Estimated by a model fitted to DFT

bcc Nb(111) deposited on cubic YIr₂(111) was studied in surrogate r²SCAN+rVV10, where its work of separation equals 4.48 J/m².

cubic Laves phase ScNi₂(111) deposited on cubic AlSb(111)A was studied in surrogate r²SCAN+rVV10 (remark: this method failed a lab check: work of separation), where its work of separation equals 2.67 J/m².

Within surrogate r²SCAN+rVV10, bcc Na(110) deposited on orthorhombic Cs₂S₃(110) (remark: this method failed a lab check: work of separation) is found to have a work of separation of 0.51 J/m².

Within surrogate r²SCAN+rVV10, Pm-3m TaIr3(100) on P63/mmc Mo2GaC(0001) is found to have a work of separation of 6.43 J/m².

Within surrogate r²SCAN+rVV10, Fm-3m HfC(100) on P42/mnm MgSb2O6(100) (remark: this method failed a lab check: work of separation) is found to have a work of separation of 1.94 J/m².

Within surrogate r²SCAN+rVV10, monoclinic CoGe(001) deposited on cubic Ca(111) is found to have a work of separation of 2.68 J/m².

Within surrogate r²SCAN+rVV10, P4/nmm TaMoN(001) on R3m NiS(11-20) is found to have a work of separation of 1.7 J/m².

Within surrogate r²SCAN+rVV10, cubic RuAl(100) deposited on tetragonal K₂UO₄(001) (remark: this method failed a lab check: work of separation) is found to have a work of separation of 0.91 J/m².

Within surrogate r²SCAN+rVV10, C15 LuIr₂(110) deposited on rhombohedral CdCN₂(011̄2) (remark: this method failed a lab check: work of separation) is found to have a work of separation of 1.72 J/m².

Within surrogate r²SCAN+rVV10, cubic KCl(100) deposited on orthorhombic RuAs₂(101) is found to have a work of separation of 0.36 J/m².

rhombohedral KPrO₂(101̄4) deposited on orthorhombic ScAlN₂(010) [wurtzite (10-10)] was studied in surrogate r²SCAN+rVV10, where its work of separation equals 1.05 J/m².

orthorhombic LaScO₃(100) deposited on fluorite-type HgF₂(110) was studied in surrogate r²SCAN+rVV10, where its work of separation equals 2.34 J/m².

Within surrogate r²SCAN+rVV10, bct Pa(110) deposited on 6H SiC(0001)A (remark: this method failed a lab check: work of separation) is found to have a work of separation of 5 J/m².

β′-TaRu(110) deposited on tetragonal BaAl₂Te₄(100) was studied in surrogate r²SCAN+rVV10 (remark: this method failed a lab check: work of separation), where its work of separation equals 1.85 J/m².

Within surrogate r²SCAN+rVV10, I-42d SiO2(110) on Pa-3 MgTe2(100) is found to have a work of separation of 1.44 J/m².

tetragonal Mo₂B(211) deposited on fcc Rh(110) was studied in surrogate r²SCAN+rVV10, where its work of separation equals 5.36 J/m².

Within surrogate r²SCAN+rVV10, tetragonal TaAs(101) deposited on rhombohedral TlBiTe₂(0001) (remark: this method failed a lab check: work of separation) is found to have a work of separation of 0.68 J/m².

Within surrogate r²SCAN+rVV10, bcc Li(100) deposited on orthorhombic HfSi₂(010) is found to have a work of separation of 2.44 J/m².

Within surrogate r²SCAN+rVV10, orthorhombic MgTi₂O₅(001) deposited on post-perovskite CaPtO₃(010) is found to have a work of separation of 1.2 J/m².

Within surrogate r²SCAN+rVV10, hexagonal Be(101̄1) deposited on cubic InP(110) (remark: this method failed a lab check: work of separation) is found to have a work of separation of 1.68 J/m².

Within surrogate r²SCAN+rVV10, Im-3m Mo(100) on Fm-3m TbN(100) (remark: this method failed a lab check: work of separation) is found to have a work of separation of 2.79 J/m².

Within surrogate r²SCAN+rVV10, P-62m Pt2Ge(11-21) on Fm-3m Co(100) is found to have a work of separation of 3.61 J/m².

orthorhombic Y₃Ge₅(001) deposited on tetragonal TiGa₃(001) was studied in surrogate r²SCAN+rVV10, where its work of separation equals 2.18 J/m².

Within surrogate r²SCAN+rVV10, δ-Ni₂Si(100) deposited on cubic Laves phase YPt₂(110) is found to have a work of separation of 3.37 J/m².

Fm-3m La(111) on P-3m1 CaCd2As2(0001) was studied in surrogate r²SCAN+rVV10 (remark: this method failed a lab check: work of separation), where its work of separation equals 1.85 J/m².

Within surrogate r²SCAN+rVV10, fcc Pt(111) deposited on hexagonal Li₃P(101̄0) (remark: this method failed a lab check: work of separation) is found to have a work of separation of 2.12 J/m².

cubic ZrRh₃(111) deposited on L12 VIr₃(111) was studied in surrogate r²SCAN+rVV10, where its work of separation equals 5.9 J/m².

Within surrogate r²SCAN+rVV10, Fd-3m Gd2Ti2O7(100) on R-3 MgPdF6(01-12) is found to have a work of separation of 1.49 J/m².

cubic Laves phase ZrW₂(100) deposited on cubic Si(100) was studied in surrogate r²SCAN+rVV10 (remark: this method failed a lab check: work of separation), where its work of separation equals 4.57 J/m².

Within surrogate r²SCAN+rVV10, P-6m2 NbN(10-12) on Pmmn Ag3Sn(001) is found to have a work of separation of 2.7 J/m².

Within surrogate r²SCAN+rVV10, hexagonal Ru₇B₃(0001) deposited on cubic La(111) is found to have a work of separation of 4.41 J/m².

Within surrogate r²SCAN+rVV10, cubic ThN(110) deposited on hexagonal Nb₃Te₄(101̄0) is found to have a work of separation of 2.25 J/m².